# Approximate values from a learned model

amorphous Ga7Ge52Se26S15 by an ML model of a learned potential -> specific mass 4.45 g/cm^3
amorphous Ga0.59La0.31Al0.1O0.896N0.403 by an ML model of a learned potential -> specific mass 5.01 g/cm^3
amorphous 66.3MgO-16.3Al2O3-17.4SiO2 (mol%) by an ML model of a learned potential -> specific mass 2.83 g/cm^3
amorphous Ge13Sb40S47 by an ML model of a learned potential -> specific mass 4.25 g/cm^3
amorphous Si4Sb5Se34S57 by an ML model of a learned potential -> specific mass 2.92 g/cm^3
amorphous Si81Al15Y4 oxynitride with 40% N by an ML model of a learned potential -> specific mass 2.80 g/cm^3
amorphous Si68As32 by an ML model of a learned potential -> specific mass 3.82 g/cm^3
amorphous Si72Sr28 oxynitride with 39% N by an ML model of a learned potential -> specific mass 3.25 g/cm^3
amorphous Ge35N5Te60 by an ML model of a learned potential -> specific mass 5.25 g/cm^3
amorphous Ga48As31Te11S10 by an ML model of a learned potential -> specific mass 4.76 g/cm^3
amorphous Al44Se37Sc19 oxynitride with 30% N by an ML model of a learned potential -> specific mass 3.74 g/cm^3
amorphous Ge14As12Te55Si19 by an ML model of a learned potential -> specific mass 4.66 g/cm^3